Rough figures, taken from calculations and perturbed at random

β-Ga2O3 in C2/m, Al on Ga's site next to a vacancy of Ga / approximate DFT-HSE06 (remark: Al_Ga–v_Ga can rearrange into a lower defect; v_Ga can rearrange into a lower defect) / binding energy Eb (positive means attraction) for (Al_Ga–V_Ga)⁻¹ formed from Al_Ga⁰ + V_Ga⁻¹ -0.24 eV
wurtzite AlN in P6₃mc, aluminum–nitrogen divacancy (V_Al–V_N) / approximate DFT-HSE06 (remark: v_Al can rearrange into a lower defect) / binding energy Eb (positive means attraction) for Fermi level at the conduction band minimum 1.26 eV
4H-SiC in P63mc, As on Si's site next to interstitial F / approximate DFT-HSE06 / binding energy Eb (positive means attraction) for Fermi level in the middle of the gap -0.02 eV
monoclinic O₂Zr, zirconium-site silicon complexed with interstitial oxygen (Si_Zr–Oᵢ) / approximate DFT-HSE06 (remark: the host may rearrange around Si_Zr–O_i(+2)) / double donor level (+1/+2) above Ev 1.36 eV
fcc Al in Fm3̄m, migration of the Ag_Al–V_Al pair / approximate DFT-r2SCAN / migration barrier in all three dimensions 0.54 eV
fluorite CaF₂, fluorine-site oxygen complexed with the hydrogen interstitial (O_F–Hᵢ) / approximate DFT-HSE06 / binding energy Eb (positive means attraction) for neutral defects 5.04 eV
GaP in F-43m, Al migration by the interstitial mechanism, zinc-blende, charge +1 / approximate DFT-HSE06 / migration barrier in all three dimensions 1.4 eV
polar orthorhombic HfO₂ in Pca2₁, oxygen-site nitrogen complexed with hafnium-site strontium (N_O–Sr_Hf) / approximate DFT-HSE06 / triple acceptor level (-3/-2) below Ec 3.28 eV
bixbyite In₂O₃ in Ia3̄, indium-site gallium complexed with indium-site gallium (Ga_In–Ga_In) / approximate DFT-HSE06 / donor level (0/+1) below Ec 2.08 eV
2H-MoS₂, hydrogen interstitial (Hᵢ) / approximate DFT-HSE06 / donor level (0/+1) above Ev 0.75 eV
zircon-type HfO₄Si in I4₁/amd, migration of the C_O–V_O pair, q = -2 / approximate DFT-HSE06 (remark: At the highest saddle the closed shell isn't the lowest electronic state) / migration barrier along [0 1 0] 3.91 eV
zincblende SeZn in F4̄3m, migration of the N_Se–V_Se pair, q = +1 / approximate DFT-r2SCAN / migration barrier in all three dimensions 2.77 eV